Properties predicted by machine learning for possibly hypothetical materials (not simulated directly).

ML-DFT-r2SCAN gives ScPd2Zn10 (space group Fmmm) a formation energy per atom of -0.30 eV per atom.

ML-r²SCAN+rVV10 gives trigonal Ag2Br9Cs3Pd (space group P-3m1, trigonal) a formation energy per atom of -1.13 eV per atom.

ML-DFT-r2SCAN predicts that hexagonal Ga2Nb3S (space group P63/mmc, hexagonal) has a formation energy per atom of -0.58 eV per atom.

ML-r²SCAN+rVV10 predicts that rhombohedral Ge10Rh2Sc3Sr5 (space group R3m, rhombohedral) has a formation energy per atom of -0.73 eV per atom.